Estimated by a model fitted to DFT

| crystal | symmetry | case | functional | Eb (positive means attraction) for (P_N-Y_Ga)• formed from P_N• + Y_Ga× [eV] |
|---|---|---|---|---|
| wurtzite GaN | P63mc | P on N's site next to Y on Ga's site | surrogate hybrid DFT (HSE06) | -0.18 |